Estimates for ideal, clean interfaces

Formula & Functional & Remark & Result \\
\hline
Fm-3m Co2FeSi(100) on Aem2 Bi2TeO5(100) & estimated r2SCAN+rVV10 & this method failed a lab check: work of separation & ideal work of separation (W$_{sep}$) 1.59 J/m^2 \\
P-3m1 TiSe2(0001) on F-43m GaAs(100) & estimated r2SCAN+rVV10 & this method failed a lab check: work of separation & ideal work of separation (W$_{sep}$) 0.39 J/m^2 \\
CsCl-type ThTe(110)/B2 YAg(100) stack & estimated r2SCAN+rVV10 & - & ideal work of separation (W$_{sep}$) 1.67 J/m^2 \\
Fm-3m Rb2Se(110) on Pbam Bi2Al4O9(010) & estimated r2SCAN+rVV10 & - & ideal work of separation (W$_{sep}$) 0.68 J/m^2 \\
A15 Nb$_3$Te(111)/fluorite-type DyH$_2$(111) stack & estimated r2SCAN+rVV10 & - & ideal work of separation (W$_{sep}$) 2.23 J/m^2 \\
Pm-3m LaZn(111) on F-43m AgI(110) & estimated r2SCAN+rVV10 & this method failed a lab check: work of separation & ideal work of separation (W$_{sep}$) 1.69 J/m^2 \\
L12 Ni$_3$Si(111)/tetragonal LiOH(001) stack & estimated r2SCAN+rVV10 & this method failed a lab check: work of separation & ideal work of separation (W$_{sep}$) 0.36 J/m^2 \\
cubic ScPd$_3$(100)/pyrite-type PdAs$_2$(110) stack & estimated r2SCAN+rVV10 & - & ideal work of separation (W$_{sep}$) 2.54 J/m^2 \\
Pm-3m PrCd(110) on Fm-3m K2Se(110) & estimated r2SCAN+rVV10 & this method failed a lab check: work of separation & ideal work of separation (W$_{sep}$) 0.79 J/m^2 \\
monoclinic Pd$_5$B$_2$(201)/bcc Nb(100) stack & estimated r2SCAN+rVV10 & - & ideal work of separation (W$_{sep}$) 4.09 J/m^2 \\
hexagonal HfB$_2$(10$\bar{1}$1)/tetragonal ZrO$_2$(100) stack & estimated r2SCAN+rVV10 & this method failed a lab check: work of separation & ideal work of separation (W$_{sep}$) 1.98 J/m^2 \\
hexagonal WC(10$\bar{1}$0)/B$_{27}$-TiB(210) stack & estimated r2SCAN+rVV10 & - & ideal work of separation (W$_{sep}$) 4.9 J/m^2 \\
B2 YAg(110)/orthorhombic Pt$_2$Ge$_3$(100) stack & estimated r2SCAN+rVV10 & - & ideal work of separation (W$_{sep}$) 2.93 J/m^2 \\
cubic Ba$_3$SnO(110)/perovskite KTaO$_3$(110) stack & estimated r2SCAN+rVV10 & this method failed a lab check: work of separation & ideal work of separation (W$_{sep}$) 0.89 J/m^2 \\
trigonal SiTe$_2$(0001)/hexagonal Nb$_3$S$_4$(10$\bar{1}$0) stack & estimated r2SCAN+rVV10 & - & ideal work of separation (W$_{sep}$) 1.46 J/m^2 \\
C40 TaGe$_2$(10$\bar{1}$1)/L10 NbIr(101) stack & estimated r2SCAN+rVV10 & - & ideal work of separation (W$_{sep}$) 3.55 J/m^2 \\
V(110) on IrO2(110) (rutile structure) & estimated r2SCAN+rVV10 & this method has passed no lab check, and failed one on pairs that react & separation work 5.59 J/m^2 \\
cubic LaRu$_2$(110)/rhombohedral ZnSnF$_6$(01$\bar{1}$2) stack & estimated r2SCAN+rVV10 & this method failed a lab check: work of separation & ideal work of separation (W$_{sep}$) 2.29 J/m^2 \\
cubic Pd$_3$Sn(111)/D03 Fe$_3$Al(100) stack & estimated r2SCAN+rVV10 & - & ideal work of separation (W$_{sep}$) 3.15 J/m^2 \\
FeB-type ZrGe(110)/orthorhombic IrSi(101) stack & estimated r2SCAN+rVV10 & - & ideal work of separation (W$_{sep}$) 2.89 J/m^2 \\
P6/mmm ScB2(11-20) on Ibam SiS2(010) & estimated r2SCAN+rVV10 & this method failed a lab check: work of separation & ideal work of separation (W$_{sep}$) 1.07 J/m^2 \\
R-3m KHoS2(0001) on F-43m AlP(111)A & estimated r2SCAN+rVV10 & - & ideal work of separation (W$_{sep}$) 0.34 J/m^2 \\
tetragonal CsAgO(110)/monoclinic V$_2$O$_5$(001) stack & estimated r2SCAN+rVV10 & - & ideal work of separation (W$_{sep}$) 0.64 J/m^2 \\
cubic Rb$_2$Se(110)/cubic BaZrO$_3$(110) stack & estimated r2SCAN+rVV10 & - & ideal work of separation (W$_{sep}$) 0.81 J/m^2 \\
cubic SrPd$_2$(100)/fcc Cu(110) stack & estimated r2SCAN+rVV10 & - & ideal work of separation (W$_{sep}$) 2.41 J/m^2 \\
C15 YRh$_2$(100)/hexagonal Re(10$\bar{1}$0) stack & estimated r2SCAN+rVV10 & - & ideal work of separation (W$_{sep}$) 3.96 J/m^2 \\
fcc Rh(100)/CaFe2O4-type SrIn$_2$O$_4$(001) stack & estimated r2SCAN+rVV10 & this method failed a lab check: work of separation & ideal work of separation (W$_{sep}$) 1.99 J/m^2 \\
orthorhombic BaPd(111)/cubic RbF(100) stack & estimated r2SCAN+rVV10 & this method failed a lab check: work of separation & ideal work of separation (W$_{sep}$) 0.41 J/m^2 \\
P4/mmm TiAlN2(110) [rock salt (100)] on Pm-3m ScAl3(111) & estimated r2SCAN+rVV10 & - & ideal work of separation (W$_{sep}$) 1.55 J/m^2 \\
Fd-3m Y2Ti2O7(110) on F-43m CuBr(110) & estimated r2SCAN+rVV10 & - & ideal work of separation (W$_{sep}$) 0.42 J/m^2 \\
TiSi$_2$(010) [Cmcm]/rhombohedral MnTiO$_3$(0001) stack & estimated r2SCAN+rVV10 & this method failed a lab check: work of separation & ideal work of separation (W$_{sep}$) 1.74 J/m^2 \\
Pm-3m LuPd(110) on Fm-3m Ca(100) & estimated r2SCAN+rVV10 & - & ideal work of separation (W$_{sep}$) 1.48 J/m^2 \\